Estimated by a model fitted to DFT

We ran ML-estimated HSE06 on a single F interstitial and a single La atom replacing Hf side by side in monoclinic HfO2 (P21/c) (remark: shallow levels aren't counted) and found that its transition level for 0/-2 relative to the VBM is 1.69 eV.
We ran ML-estimated r2SCAN on substitutional C on the O sublattice diffusing with a O vacancy, q = +2 in ZrSiO4 (zircon-type) and found that its kinetic barrier to long-range diffusion is 2.33 eV.